(11-4)-oriented Ag2NiInTi3Ba6 surface in Cm, #8 by ML-DFT (r2SCAN) → WF 2.43 eV
ZnGe3Al2 in P-1, #2 by ML-DFT (r2SCAN) → Drude plasma frequency 3.27 eV
Zr4GeC3 in P63/mmc, #194 by ML-DFT (r2SCAN) → ΔE_f -0.99 eV per atom
ScIn3 on an α-Ga2O3(11-20) substrate by ML-r²SCAN with HSE06 band edges (remark: this method failed a lab check) → Φ_Bn 0.47 eV
film of cubic RbF(100) on tetragonal VNi3(101) by ML-r²SCAN+rVV10 (remark: this method failed a lab check) → work of separation (WoS) 1.25 J/m²
K7Rb2MgAlH14 in Fm-3m by ML-DFT (r2SCAN) → hole effective mass m_h* 2.22 m_0
hexagonal Hf5Ge3(10-10)/orthorhombic Ca2Si(001) interface by ML-r²SCAN+rVV10 with HSE06 band edges (remark: this method failed a lab check) → Φ_Bn 0.41 eV
GaP/Al0.75Ga0.25As0.4375Sb0.5625 grown on GaSb(001) by ML-HSE06+SOC (remark: this method failed a lab check) → VBO (GaP relative to Al0.75Ga0.25As0.4375Sb0.5625) 0.04 eV
Ba3Bi2PaO9 in P-3m1 by ML-DFT (r2SCAN) → G 55 GPa
TlPtZrLi in F-43m, #216 by ML-r²SCAN+rVV10 → hole effective mass m_h* 0.69 m_0
Lu2Zn2Sb2WO11 in P-3m1, (10-11) surface by ML-DFT (r2SCAN) → ionization potential (IP) 5.89 eV
GaSb0.875As0.125/Ga0.0625Al0.9375Sb grown on InAs(110) by ML-HSE06+SOC (remark: this method failed a lab check) → VBO (GaAs0.125Sb0.875 relative to Al0.9375Ga0.0625Sb) 0.33 eV